crystal	symmetry	theory	electronic dielectric constant
CaZrGe2O7	C2	ML-r2SCAN	3.43
La3AuSnO7	P6_3/mmc	ML-HSE06	4.16